Machine-learning estimates, not calculations

compound & functional & remark & result \\
\hline
Ru(0001)/orthorhombic perovskite-structured YAlO$_{3}$(010) interface & ML-predicted r2SCAN+rVV10 & this method failed a lab check: a work of adhesion's change between two substrates & interface separation energy 2.31 J m-2 \\
Ca$_{3}$Ti$_{2}$O$_{7}$(100) with a Cu$_{2}$ZnGeSe$_{4}$(001) overlayer & ML-predicted r2SCAN+rVV10 & - & work of separation per unit area 0.93 J m-2 \\
AlB$_{2}$(0001) with an YRh$_{2}$(110) overlayer & ML-predicted r2SCAN+rVV10 & - & work of separation per unit area 4.44 J m-2 \\
P-31c Ti3O(0001) on P-3m1 CaMg2As2(0001) & ML-predicted r2SCAN+rVV10 & this method failed a lab check: work of separation & work of separation per unit area 1.7 J m-2 \\
ScB$_{2}$(10$\bar{1}$1) with a HgPo(100) overlayer & ML-predicted r2SCAN+rVV10 & - & work of separation per unit area 1.81 J m-2 \\
TaGe$_{2}$(0001) with a TaRu(110) overlayer & ML-predicted r2SCAN+rVV10 & - & work of separation per unit area 4.08 J m-2 \\
LiCl(100) with an Er(0001) overlayer & ML-predicted r2SCAN+rVV10 & this method failed a lab check: work of separation & work of separation per unit area 0.5 J m-2 \\
P-4m2 HgCdTe2(001) [zincblende (100)] on Pnma ThSe2(100) & ML-predicted r2SCAN+rVV10 & - & work of separation per unit area 0.28 J m-2 \\
Pt$_{2}$B(0001) with a TiSi(110) overlayer & ML-predicted r2SCAN+rVV10 & - & work of separation per unit area 3.54 J m-2 \\
Pnnm CrB4(001) on F-43m ZnS(110) & ML-predicted r2SCAN+rVV10 & this method failed a lab check: work of separation & work of separation per unit area 1.42 J m-2 \\
AgMg(110)/rock salt-structured BaO(110) interface & ML-predicted r2SCAN+rVV10 & this method failed a lab check: a work of adhesion's change between two substrates & interface separation energy 1.02 J m-2 \\
LaOF(001) with a Hf(0001) overlayer & ML-predicted r2SCAN+rVV10 & this method failed a lab check: work of separation & work of separation per unit area 1.61 J m-2 \\
Pm-3n V3Si(100) on Fm-3m CoSi2(111) & ML-predicted r2SCAN+rVV10 & - & work of separation per unit area 4.02 J m-2 \\
P4/mcc TaTe4(100) on I41/amd Mo2N(001) & ML-predicted r2SCAN+rVV10 & - & work of separation per unit area 1.63 J m-2 \\
LiTl(100) with a CuAu$_{3}$(100) overlayer & ML-predicted r2SCAN+rVV10 & - & work of separation per unit area 2.07 J m-2 \\
HfRu(100) with a NbGe$_{2}$(10$\bar{1}$0) overlayer & ML-predicted r2SCAN+rVV10 & - & work of separation per unit area 4.09 J m-2 \\